Sc2Si2O7 (Fd-3m), cobalt at the scandium position by ML-r²SCAN with HSE06 band edges (remark: further charges may be stable) => transition level above valence band (0/-1) 2.12 eV
LiNbO2 (P63/mmc), interstitial H by ML-DD-RSH-CAM (remark: further charges may be stable) => transition level above valence band (0/-1) 2.14 eV
Sb2OS2 (P-1), phosphorus at the sulfur position by ML-hybrid DFT (HSE06) (remark: further charges may be stable) => transition level above valence band (0/-1) 0.59 eV
Sr6SeS5 (C2/m), nitrogen at the selenium position by ML-r²SCAN with HSE06 band edges (remark: further charges may be stable) => transition level above valence band (0/-1) 1.71 eV
La2O3 (P-3m1), Ba on La's site by ML-DFT (r2SCAN) (remark: further charges may be stable) => transition level above valence band (0/-1) 0.79 eV
RbCdCl3 (Pnma), O on Cl's site by ML-hybrid DFT (HSE06) (remark: further charges may be stable) => transition level above valence band (0/-1) 2.16 eV
Cu2InAlSe2S2 (P1), Sb on Se's site by ML-DD-RSH-CAM (remark: further charges may be stable) => transition level above valence band (0/-1) 1.55 eV
MoMg3P4 (Pmn21), antisite molybdenum on the phosphorus sublattice by ML-hybrid DFT (HSE06) (remark: further charges may be stable) => transition level above valence band (0/-1) 1.51 eV
ordered Sc0.125Ga0.875N (Cm), carbon at the nitrogen position by ML-r²SCAN with HSE06 band edges (remark: further charges may be stable) => transition level above valence band (0/-1) 1.10 eV
AgCuCdSiTe4 (I-4), Li on Cd's site by ML-r²SCAN+rVV10 with HSE06 band edges (remark: further charges may be stable) => transition level above valence band (0/-1) 0.04 eV
RuTe2 (Pnnm), nitrogen at the tellurium position by ML-hybrid DFT (HSE06) (remark: further charges may be stable) => transition level above valence band (0/-1) 0.55 eV
In2Ba3O6 (I4/mmm), bromine at the oxygen position by ML-r²SCAN with HSE06 band edges (remark: further charges may be stable) => transition level above valence band (0/-1) 2.32 eV